A machine-learned model estimated all of the following values to approximate the stated functional; they are not calculations or measurements. Some random noise has been added.

In the ML-r2SCAN description of B at an interstitial site sitting between the TiSe film and the Si(001) surface (remark: an idealized interface), the interfacial segregation energy (energy at the preferred interface site, taking the semiconductor interior as zero) is -2.7 eV.
At the ML-r2SCAN level, the interfacial dopant segregation energy for the W_i defect at the junction of Hf5Ge3 (Mn5Si3 type) and Ge(111) (remark: an idealized interface) is -4.14 eV.
With ML-r2SCAN, the segregation energy for an interstitial Cr atom at the interface of Mo on SiGe(110) (remark: an idealized interface) is -2.41 eV.
Evaluating the interfacial segregation energy (energy at the preferred interface site, taking the semiconductor interior as zero) for the C_i defect at the interface of Si(001) with an overlayer of Ti2AlN (remark: an idealized interface) with ML-r2SCAN gives -2.9 eV.
The ML-r2SCAN result for the segregation energy (negative when the best interface site is more stable than a site inside the semiconductor) of Ta at an interstitial site at the plane of contact between TiAl (L10) and SiGe(110) (remark: an idealized interface) is -2.20 eV.
Note that the ML-r2SCAN energy of segregation (dopant at the optimal interface site minus dopant in the semiconductor) for a single As atom replacing Si at the IrSn2 (relaxed from COD 9009019)/Si(110) interface (remark: an idealized interface) is -0.38 eV.
The predicted segregation energy (negative when the best interface site is more stable than a site inside the semiconductor) for an interstitial O atom at the Er5Si3/Si(001) interface (remark: an idealized interface), using ML-r2SCAN, is -1.93 eV.
Within ML-r2SCAN, the minimum segregation energy (interface minus semiconductor interior, at the most favourable site) for the Ni_i defect at the junction of PtSn4 and SiGe(001) (remark: an idealized interface) comes to about -0.9 eV.
